Surrogate-model predictions

According to surrogate HSE06, the nearest-neighbour pair of a vacant C site and substitutional Sn on the Si site in 4H-SiC has a stabilization energy of the pair in Sn_Si(0) + v_C(-1) → Sn_Si–v_C(-1) of 1.79 eV.